{"formula": "V3Zn10As3O26", "sg": "P21", "xc": "ML-r²SCAN and HSE06", "static εr": 12}
{"formula": "CaSr3Sb2O", "sg": "I4mm", "xc": "ML-r²SCAN and r²SCAN+rVV10", "static εr": 17}
{"formula": "Li2GaBSe4", "sg": "C2/c", "xc": "ML-DFT (r2SCAN)", "static εr": 9}
{"formula": "yttrium arsenate", "sg": "I41/amd", "xc": "ML-DFT (r2SCAN)", "static εr": 9}